Estimates for ideal, clean interfaces

ZrSi₂(010) on top of HoTl(111) by ML-estimated r2SCAN+rVV10 => work of separation 2.58 J/m2
YB₁₂(111) on top of rhombohedral Al₂O₃(01-12) by ML-estimated r2SCAN+rVV10 (remark: this method failed a lab check: work of separation) => work of separation 1.51 J/m2
LuMg(110) on top of TbAs(100) by ML-estimated r2SCAN+rVV10 => work of separation 1.94 J/m2
R-3 ZnSnF6(01-12) on Pca21 HfO2(210) by ML-estimated r2SCAN+rVV10 => work of separation 1.28 J/m2
Ta₄N₅(100) on top of SnSe(010) [Cmcm] by ML-estimated r2SCAN+rVV10 (remark: this method failed a lab check: work of separation) => work of separation 1.17 J/m2
ZnSiAs₂(110) on top of CrSi₂(10-10) by ML-estimated r2SCAN+rVV10 => work of separation 1.79 J/m2
Co₂MnSi(111) on top of InTe(111) by ML-estimated r2SCAN+rVV10 => work of separation 2.34 J/m2
Nb₃B₄(101) on top of Re(10-10) by ML-estimated r2SCAN+rVV10 => work of separation 5.13 J/m2
P63/mmc Ti(0001) on P4/mmm Ba2Nb5O9(001) by ML-estimated r2SCAN+rVV10 => work of separation 2.82 J/m2
cubic HfO₂(110) on top of Te(10-10) by ML-estimated r2SCAN+rVV10 => work of separation 0.51 J/m2
P4/nmm LaOCl(001) on P63/mmc CuAlO2(10-10) by ML-estimated r2SCAN+rVV10 => work of separation 0.27 J/m2
YZn(100) on top of Hf₃Ge₂(100) by ML-estimated r2SCAN+rVV10 => work of separation 3.28 J/m2